ML estimates for known or invented materials:

[ML-DFT (r2SCAN)] Ca2ZnGa7 [P-4m2]: estimated energy band gap = 0.0 eV
[ML-r²SCAN+rVV10] Na3GdCl6 [R-3], neutral Cl vacancy, chlorine-rich environment: energy of formation = 4.5 eV